Machine-learning estimates for possibly hypothetical materials (not simulated directly):

[ML-r²SCAN] Sr2In2Se5 (space group Pbca): Tr(κL)/3 of the isotopically pure material at 300 K (BTE, r2SCAN functional) = 0.79 W/m·K
[ML-r2SCAN+rVV10] InZnAsTe (space group Cc, monoclinic): Tr(κL)/3 of the isotopically pure material at 300 K (BTE, r2SCAN functional) = 9.7 W/m·K
[ML-r²SCAN] Zn₄Hf₅Ba₆S₂₀ (space group F4̄3m, cubic): Tr(κL)/3 of the isotopically pure material at 300 K (BTE, r2SCAN functional) = 1.36 W/m·K
[ML-r²SCAN] Y2TiO5 (space group Pnma), at 300 K: isotopically pure lattice thermal conductivity = 8.0 W/m·K
[ML-r²SCAN] NpCeNa₂S₄ (space group Pm, monoclinic), calculated at 300 K: isotopically pure lattice thermal conductivity = 2.30 W/m·K
[ML-r²SCAN] Fe₂Ba₃O₄F₂ (space group I4/mmm, tetragonal), calculated at 300 K: isotopically pure lattice thermal conductivity = 3.3 W/m·K
[ML-r²SCAN] Rb2SiAg2GeS6 (space group P21/c), at 300 K: isotopically pure lattice thermal conductivity = 0.35 W/m·K
[ML-r²SCAN] Tl2Ti2O7 (space group P21/c), at 300 K: isotopically pure lattice thermal conductivity = 2.17 W/m·K
[ML-r²SCAN] CoC₆N₆H₃ (space group P3̄1m, trigonal), calculated at 300 K: isotopically pure lattice thermal conductivity = 2.90 W/m·K
[ML-r²SCAN] Sr2ScSbO6 (space group I4/m): Tr(κL)/3 of the isotopically pure material at 300 K (BTE, r2SCAN functional) = 3.3 W/m·K
[ML-r²SCAN] BaTa₂O₁₁Si₂ (space group R3̄c, rhombohedral): Tr(κL)/3 of the isotopically pure material at 300 K (BTE, r2SCAN functional) = 2.18 W/m·K
[ML-r²SCAN] Ca₂GeRuSe₂O₁₂ (space group Pm, monoclinic): Tr(κL)/3 of the isotopically pure material at 300 K (BTE, r2SCAN functional) = 4.1 W/m·K
[ML-r²SCAN] Sn₂Ba₃BN₇ (space group Amm2, orthorhombic), calculated at 300 K: isotopically pure lattice thermal conductivity = 2.40 W/m·K
[ML-r2SCAN+rVV10] CaAlH5 (space group C2221): Tr(κL)/3 of the isotopically pure material at 300 K (BTE, r2SCAN functional) = 7.7 W/m·K
[ML-r²SCAN] Ag14BiPd2F21 (space group Pnma): Tr(κL)/3 of the isotopically pure material at 300 K (BTE, r2SCAN functional) = 0.56 W/m·K
[ML-r²SCAN] ZnH₁₀C₁₀O₃ (space group C2/c, monoclinic), calculated at 300 K: isotopically pure lattice thermal conductivity = 1.40 W/m·K
[ML-r2SCAN+U] FeF₂ (space group P4₂/mnm, tetragonal), calculated at 300 K: isotopically pure lattice thermal conductivity = 9.6 W/m·K
[ML-r2SCAN+U+rVV10] TiPtMnO₆ (space group P3̄1c, trigonal), calculated at 300 K: isotopically pure lattice thermal conductivity = 12.9 W/m·K
[ML-r²SCAN] Al3B2PbS7 (space group Cccm), temperature: 300: Tr(κL)/3 of the isotopically pure material at 300 K (BTE, r2SCAN functional) = 2.06 W/m·K
[ML-r2SCAN+rVV10] Tl₂GeS₃ (space group P1̄, triclinic), calculated at 300 K: isotopically pure lattice thermal conductivity = 0.50 W/m·K
[ML-r²SCAN] NiZn₂Be₂MgS₆ (space group P4̄3m, cubic), calculated at 300 K: isotopically pure lattice thermal conductivity = 15.1 W/m·K
[ML-r²SCAN] Ni₆Fe₃Gd₃K₅O₂₁ (space group C2, monoclinic), calculated at 300 K: isotopically pure lattice thermal conductivity = 3.7 W/m·K
[ML-r2SCAN+rVV10] Fe₈Na₃Rb₄KSe₄S₁₂ (space group P2₁, monoclinic): Tr(κL)/3 of the isotopically pure material at 300 K (BTE, r2SCAN functional) = 0.48 W/m·K
[ML-r2SCAN+rVV10] CdAg₂SiS₄ (space group P2₁, monoclinic): Tr(κL)/3 of the isotopically pure material at 300 K (BTE, r2SCAN functional) = 0.49 W/m·K